| Formula | Functional | Remark | Young's modulus [GPa] |
|---|---|---|---|
| amorphous Sc37Al28Hf27Zr8 oxynitride with 19% N | ML-r2SCAN+rVV10 | a learned potential made the glass | 150 |